# Approximate values from a learned model

Calculations on Al interstitial migration in Al8NAs7 [F-43m] (ion charge: 3, path: the easiest) with ML-HSE06 on a learned potential's paths yield a migration barrier of 1.34 eV.

With ML-DFT-r2SCAN, we obtain for SiGe4BIr7 [P-1] a formation energy of -0.32 eV atom⁻¹.

Calculations on a substitutional Cd impurity at the Y site in LaYO3 [Pnma] (at the allowed chemical potentials that minimize its formation energy) with ML-r2SCAN with HSE06 band edges (remark: further charges may be stable) yield a ΔH_f (E_F = E_VBM + E_g/2) of -0.67 eV.

Calculations on a-La0.37Al0.34Si0.29O1.196N0.299 with ML-DFT-r2SCAN (remark: a learned potential made the glass) yield an energy of formation of -2.90 eV atom⁻¹.

Calculations on Ge2Pt2SeS7 [C2/m] with ML-r2SCAN+rVV10 yield an effective mass (holes) of 1.20 m₀.

With ML-r2SCAN with HSE06's shift, we obtain for amorphous Zn37Fe36Mg27 oxide (remark: a learned potential made the glass; this method failed a lab check) a predicted band gap energy by the Tauc method of 3.47 eV.

Calculations on the (111) surface plane of LaPd3In4 [P4/mmm] with ML-r2SCAN+rVV10 yield a specific surface energy of 1.17 J/m^2.

Calculations on Y2AgTi3Ga4 [P-4m2] with ML-DFT-r2SCAN yield a predicted energy gap of 0.00 eV.

Calculations on Co8Ni2O9 [C2/m] with ML-DFT-r2SCAN yield a formation energy of -1.07 eV atom⁻¹.

With ML-DFT-HSE06, we obtain for the (103) surface plane of La4N2O3 [Pnnm] (from the bulk band edges) a VBM depth below vacuum of 3.28 eV.

With ML-r2SCAN+U, we obtain for KLi3Cr2S4O16 [R3m] (remark: without LO-TO splitting) an ω_max(Γ) of 1234 cm⁻¹.

Calculations on monolayer MoS2 on NbSe2 with ML-r2SCAN+rVV10 yield a work of adhesion W_adh for rigid separation of 0.30 J/m^2.

Calculations on Be2Sn4Ga6Al3 [P4/mmm] with ML-DFT-r2SCAN yield a shear modulus of 11.5 GPa.

Calculations on double-layer SrBr2O4 with ML-r2SCAN+rVV10 (remark: this method failed a lab check) yield an interlayer separation energy of 0.370 J/m^2.

Calculations on Ac3Sc2Sb5Se15 [P21/c] with ML-DFT-r2SCAN (remark: without LO-TO splitting) yield an ω_max(Γ) of 257 cm⁻¹.

Calculations on TiRu on silicon (001), with W segregated at the interface with ML-DFT-r2SCAN yield an interface energy of 1.01 J/m^2.

With ML-DFT-r2SCAN, we obtain for La3Bi2SbO9 [Cmcm] an optical permittivity ε_opt of 4.98.

Calculations on Sr migration by the vacancy mechanism in SrWO4 [I41/a] (charge: 2, path: the easiest) with ML-r2SCAN on a learned potential's paths yield a migration barrier of 1.83 eV.

With an ML model of a dielectric-dependent hybrid + spin-orbit coupling, we obtain for the interface of sodium niobate with lanthanum scandate on SrTiO3(001) (remark: this method failed a lab check) a conduction band discontinuity ΔE_c (positive if higher in the second layer) of 2.97 eV.

With ML-DFT-r2SCAN, we obtain for KTl3Se2 [P-3m1] a r2SCAN electronic dielectric constant of 9.3.

Calculations on amorphous SiO2/HfO2 with a mixed-oxide dipole layer (50% Pa, 50% In, 3.6×10¹⁴ cations/cm²) with ML-DFT-r2SCAN (remark: a learned potential made the glass; this method failed a lab check; the HfO2 is largely crystalline) yield a threshold-voltage change (ΔV_TH) of -0.133 V.

With ML-r2SCAN+U, we obtain for the (110) surface plane of CoAu2O4 [I41/amd] a VBM depth below vacuum of 6.46 eV.

With ML-r2SCAN+rVV10, we obtain for the nickel (111)/molybdenum monocarbide (10−11) interface (remark: this method failed a lab check) a work of separation (WoS) of 4.10 J/m^2.

With ML-DD-RSH-CAM, we obtain for H at an interstitial site in PdGeS3 [C2/m] (remark: further charges may be stable) a (+1/0) donor level above the valence band of 2.17 eV.